A fitted model's guesses:

| Crystal | Functional | Remark | Result |
|---|---|---|---|
| hexagonal TaSi2 (10-10)/c-BN (110) stack | ML-r2SCAN+rVV10 with HSE06 band edges | this method failed a lab check | n-SBH 2.7 eV |
| non-crystalline (SiO2)0.615(Al2O3)0.282(TiO2)0.103 | ML-r²SCAN | a learned potential made the glass | ΔEf -3.0 eV/atom |